Surrogate-model predictions

bulk 2H-WS2, nearest-neighbor pair of substitutional O on the S sublattice and a Ca atom occupying a W site by ML-estimated HSE06 -> binding energy with the Fermi level at mid-gap 0.8 eV
rutile SnO2, substitutional Nb on the Sn site with one Hf atom in place of a host Sn atom as its nearest neighbour by ML-HSE06 -> complex binding energy with E_F at the conduction band's bottom 0.16 eV
Hf0.5Zr0.5O2 in hafnia's polar orthorhombic form, with Hf and Zr in alternate (001) planes, first-neighbour pair formed by Al occupying one Hf site and substitutional W on the Zr site by surrogate HSE06 -> binding energy (attraction positive) for Al_Hf(-1) + W_Zr(-1) → Al_Hf–W_Zr(-2) -0.04 eV
monoclinic HfO2 [P21/c], Cu on Hf's site next to Mg on Hf's site by ML-predicted HSE06 -> energy gain upon Cu_Hf(-1) + Mg_Hf(-2) → Cu_Hf–Mg_Hf(-3) 0.23 eV
alpha-quartz SiO2, Al atom occupying a Si site paired with interstitial Li by surrogate HSE06 -> binding energy for Al_Si(-1) + Li_i(+1) → Al_Si–Li_i(0) 1.28 eV
c-BN, complex of the Hf_B substitutional defect and Cu at an interstitial site at nearest-neighbour separation by ML-predicted HSE06 -> binding energy (positive if they attract) (Hf_B(+1) + Cu_i(+1) → Hf_B–Cu_i(+2)) -0.15 eV
germanium, O on Ge's site next to Si on Ge's site by surrogate HSE06 -> binding energy for O_Ge(+2) + Si_Ge(0) → O_Ge–Si_Ge(+2) 0.22 eV
zincite (ZnO), 1NN complex of an interstitial Be atom with F at an interstitial site by ML-estimated HSE06 -> pair binding energy for a Fermi level at the conduction band's bottom 1.57 eV
InGaZnO4 [P2/m], Al_In-Li_Zn complex, an ordered alloy by ML-HSE06 -> energy lowering upon pairing, Al_In(0) + Li_Zn(0) → Al_In–Li_Zn(0) 0.11 eV
3C-SiC [F-43m], Cl atom at an interstitial site beside C substituting for Si by ML-HSE06 -> equilibrium binding energy at mid-gap 1.57 eV
ZrSiO4 [I41/amd], Ga on Zr's site next to Mg on Si's site by ML-estimated HSE06 -> association energy for Ga_Zr(-1) + Mg_Si(-2) → Ga_Zr–Mg_Si(-3) -0.36 eV
rutile GeO2, Na_i defect paired with substitutional S on the O site at nearest-neighbour distance by estimated HSE06 -> defect-pair binding energy for S_O(+4) + Na_i(+1) → S_O–Na_i(+5) -0.92 eV
zinc-blende ZnSe, substitutional Hf on the Zn site immediately neighbouring a single Ga atom replacing Se by surrogate HSE06 -> binding energy for Ga_Se(0) + Hf_Zn(+2) → Ga_Se–Hf_Zn(+2) 0.53 eV
α-Al2O3 [R-3c], F-on-O substitution in the first coordination shell of Mo at a site normally held by Al by surrogate HSE06 -> stabilization energy of the pair in F_O(+1) + Mo_Al(-2) → F_O–Mo_Al(-1) 1.76 eV
ZnTe [F-43m], Li_Zn-V_Zn pair by surrogate HSE06 -> binding energy associated with Li_Zn(-1) + v_Zn(-1) → Li_Zn–v_Zn(-2) -0.1 eV
wurtzite AlN [P63mc], Br on N's site next to In on Al's site by ML-estimated HSE06 -> pair binding energy for a Fermi level at the conduction band's bottom 0.39 eV
monoclinic ZrO2 [P21/c], C on the O sublattice and C substituting for Zr on neighbouring sites by ML-predicted HSE06 -> binding energy (Fermi level at the conduction band's bottom) 0.39 eV
diamond cubic Si, Br_Si-Fe_i pair by surrogate HSE06 -> neutral complex dissociation energy 0.78 eV
β-Si3N4, nearest-neighbour configuration of an interstitial Fe atom and a vacancy on the Si sublattice by estimated HSE06 -> binding energy (positive if they attract) (v_Si(-4) + Fe_i(0) → v_Si–Fe_i(-4)) 2.04 eV
zinc-blende InP [F-43m], complex of As substituting for In and Ga in place of one P atom by ML-predicted HSE06 -> binding energy (positive if they attract) (Fermi level at the conduction band's bottom) 1.09 eV
Si2N2O [Cmc21], Cl_O-V_O complex by ML-predicted HSE06 -> binding energy at E_F = the conduction band's bottom -0.22 eV
rutile TiO2, C-on-O substitution paired with a single F atom replacing O at nearest-neighbour distance by ML-HSE06 -> pair binding energy at total charge -1 0.15 eV
β-Ga2O3, Zn_Ga-F_i complex by ML-HSE06 -> complex binding energy for total charge +1 0.51 eV
bulk 2H-WSe2, N on Se's site next to interstitial Ni by ML-HSE06 -> charge-neutral pair binding energy 1.23 eV